Values estimated by a neural network for possibly hypothetical materials (not simulated directly)

[ML-r2SCAN + spin-orbit coupling] RuClF10 [P21/c]: magnitude of the valence-band spin splitting = 0.00 meV
[ML-r2SCAN + spin-orbit coupling] Ho2HfO5 [P-1]: magnitude of the valence-band spin splitting = 0.00 meV
[ML-r2SCAN + spin-orbit coupling] Sr2H2S [P-3m1]: magnitude of the valence-band spin splitting = 0.00 meV
[ML-r2SCAN + spin-orbit coupling] ordered K0.5Na4.5InO4 [Pnma]: magnitude of the valence-band spin splitting = 0.00 meV
[ML-r2SCAN + spin-orbit coupling] AlTiVO6 [P42nm]: magnitude of the valence-band spin splitting = 0.00 meV
[ML-r2SCAN + spin-orbit coupling] Ga7S10 [R32]: magnitude of the valence-band spin splitting = 3.66 meV
[ML-r2SCAN + spin-orbit coupling] ordered Sn0.75Ge0.25PO4 [I-4]: magnitude of the valence-band spin splitting = 0.12 meV
[ML-r2SCAN + spin-orbit coupling] Ag2Bi2Ga2S3Cl8 [P-62c]: magnitude of the valence-band spin splitting = 0.04 meV
[ML-r2SCAN + spin-orbit coupling] As4P2O9 [C2]: magnitude of the valence-band spin splitting = 0.02 meV
[ML-r2SCAN + spin-orbit coupling] InSiTe [R-3m]: magnitude of the valence-band spin splitting = 0.00 meV
[ML-r2SCAN + spin-orbit coupling] Pt2In14Ga3O8H15 [R-3]: magnitude of the valence-band spin splitting = 0.00 meV
[ML-r2SCAN + spin-orbit coupling] Sb7Te3RhS9 [I222]: magnitude of the valence-band spin splitting = 24.77 meV
[ML-r2SCAN + spin-orbit coupling] CaTiO3 [C2221]: magnitude of the valence-band spin splitting = 0.01 meV
[ML-r2SCAN + spin-orbit coupling] Ca2SnTe4 [P21/c]: magnitude of the valence-band spin splitting = 0.00 meV
[ML-r2SCAN + spin-orbit coupling] Rb2CuAuS2 [C2/m]: magnitude of the valence-band spin splitting = 0.00 meV
[ML-r2SCAN + spin-orbit coupling] Pb2(OH)2BrF [Cm]: magnitude of the valence-band spin splitting = 30.69 meV
[ML-r2SCAN + spin-orbit coupling] Cs4OsIO4F8 [P21]: magnitude of the valence-band spin splitting = 2.95 meV
[ML-r2SCAN + spin-orbit coupling] La3ScTl4Si5Se18 [P-1]: magnitude of the valence-band spin splitting = 0.00 meV
[ML-r2SCAN + spin-orbit coupling] ordered Cs0.4K0.6H [C2/m]: magnitude of the valence-band spin splitting = 0.00 meV
[ML-r2SCAN + spin-orbit coupling] SrBaSbBr [R-3m]: magnitude of the valence-band spin splitting = 0.00 meV
[ML-r2SCAN + spin-orbit coupling] KBC9N3F5 [P21/c]: magnitude of the valence-band spin splitting = 0.00 meV
[ML-r2SCAN + spin-orbit coupling] Ag2ZrSe2S [C2/m]: magnitude of the valence-band spin splitting = 0.00 meV
[ML-r2SCAN + spin-orbit coupling] phosphorus trioxide (P2O3) [P42/n]: magnitude of the valence-band spin splitting = 0.00 meV
[ML-r2SCAN + spin-orbit coupling] BiTbTl2Br6 [R3]: magnitude of the valence-band spin splitting = 32.98 meV
[ML-r2SCAN + spin-orbit coupling] CdDy4O7 [Pmn21]: magnitude of the valence-band spin splitting = 1.05 meV
[ML-r2SCAN + spin-orbit coupling] Eu2Mg(BO3)2 [C2/m]: magnitude of the valence-band spin splitting = 0.00 meV
[ML-r2SCAN + spin-orbit coupling] AgTlGeTe4 [I-4]: magnitude of the valence-band spin splitting = 0.72 meV
[ML-r2SCAN + spin-orbit coupling] CsSi3P2 [Amm2]: magnitude of the valence-band spin splitting = 0.05 meV
[ML-r2SCAN + spin-orbit coupling] Sm3YAs4O16 [C222]: magnitude of the valence-band spin splitting = 0.10 meV
[ML-r2SCAN + spin-orbit coupling] Mg2InPPt3O12 [P21]: magnitude of the valence-band spin splitting = 37.91 meV
[ML-r2SCAN + spin-orbit coupling] Cs3Na6Ca4H17 [C2/c]: magnitude of the valence-band spin splitting = 0.00 meV
[ML-r2SCAN + spin-orbit coupling] NiAs2PH3F18 [P-62m]: magnitude of the valence-band spin splitting = 0.00 meV